cubic Ca$_{2}$SnTiO$_{6}$ (Fm$\bar{3}$m), (211) surface plane
functional: ML-r2SCAN
ionization potential (IP): 6.20 eV